Estimated by a model fitted to DFT

{"formula": "hexagonal lanthanum oxide", "case": "tantalum–gallium defect pair (TaLa–GaO)", "xc": "ML-predicted DFT-HSE06", "remark": "shallow levels aren't counted", "(+1/0) CTL above the VBM [eV]": 3.89}
{"formula": "HZO", "sg": "Pc, monoclinic", "case": "sulfur–rhenium defect pair (SO–ReZr), ordered arrangement of the alloy atoms", "xc": "estimated DFT-HSE06", "remark": "shallow levels aren't counted", "(+8/+7) CTL above the VBM [eV]": 0.11}
{"formula": "CaF2", "sg": "Fm-3m", "case": "interstitial Co next to interstitial F", "xc": "surrogate DFT-HSE06", "remark": "shallow levels aren't counted", "(-1/-2) CTL above the VBM [eV]": 8.77}
{"formula": "monoclinic zirconia", "case": "potassium–hydrogen defect pair (K_i–H_i)", "xc": "ML-DFT-HSE06", "remark": "shallow levels aren't counted", "(+2/0) CTL above the VBM [eV]": 3.74}
{"formula": "zinc-blende GaAs", "sg": "F-43m", "case": "Be on Ga's site next to interstitial H", "xc": "estimated DFT-HSE06", "remark": "shallow levels aren't counted", "(0/-2) CTL above the VBM [eV]": 1.34}
{"formula": "carbon", "sg": "Fd-3m, cubic", "case": "platinum–platinum defect pair (PtC–PtC)", "xc": "ML-predicted DFT-HSE06", "remark": "shallow levels aren't counted", "(0/-1) CTL above the VBM [eV]": 2.99}
{"formula": "cubic scandium oxide", "case": "zinc–germanium defect pair (ZnSc–GeSc)", "xc": "estimated DFT-HSE06", "remark": "shallow levels aren't counted", "(+1/0) CTL above the VBM [eV]": 0.94}
{"formula": "zincblende zinc selenide", "sg": "F-43m, cubic", "case": "tantalum–copper defect pair (TaZn–CuZn)", "xc": "estimated DFT-HSE06", "remark": "shallow levels aren't counted", "(+1/0) CTL above the VBM [eV]": 0.24}
{"formula": "bixbyite In2O3", "sg": "Ia-3", "case": "Mo on In's site next to Y on In's site", "xc": "ML-predicted DFT-HSE06", "remark": "shallow levels aren't counted", "(+2/+1) CTL above the VBM [eV]": 2.36}
{"formula": "tetragonal strontium titanate", "case": "phosphorus–germanium defect pair (PSr–GeSr)", "xc": "surrogate DFT-HSE06", "remark": "shallow levels aren't counted", "(+5/+3) CTL above the VBM [eV]": 1.84}
{"formula": "fluorite CeO2", "case": "Cu substitutional on Ce next to an As substitutional on O", "xc": "surrogate DFT-HSE06", "remark": "shallow levels aren't counted", "(-2/-3) CTL above the VBM [eV]": 2.6}
{"formula": "wurtzite aluminum nitride", "sg": "P63mc, hexagonal", "case": "hydrogen–titanium defect pair (H_i–Ti_Al)", "xc": "ML-predicted DFT-HSE06", "remark": "shallow levels aren't counted", "(+2/0) CTL above the VBM [eV]": 2.3}